# Machine-learning estimates

ML-r2SCAN+SOC gives In2B2Pb4Au2O11 (P-1, no. 2) a r2SCAN gap with the coupling of 1.6 eV.
ML-r2SCAN+SOC gives CeTaPbBr11 (R-3, no. 148) a r2SCAN gap with the coupling of 0.7 eV.
ML-r2SCAN+SOC predicts that Au2ZnSi2S6 (P1, no. 1) has a r2SCAN gap with the coupling of 2.0 eV.
ML-r2SCAN+SOC predicts that K8Bi2Te (Immm, no. 71) has a r2SCAN gap with the coupling of 0.4 eV.
ML-r2SCAN+SOC gives In5Ga3Fe3Te3NO24 (Cmcm) a r2SCAN gap with the coupling of 1.6 eV.
ML-r2SCAN+SOC gives LiSr2Be(B2O5)(BO3) (P21/c, no. 14) a r2SCAN gap with the coupling of 5.5 eV.
ML-r2SCAN+SOC gives Zn7P6Br4 (P21/c, no. 14) a r2SCAN gap with the coupling of 1.9 eV.
ML-r2SCAN+SOC gives Ca3GaN3 (P63/m, no. 176) a r2SCAN gap with the coupling of 1.3 eV.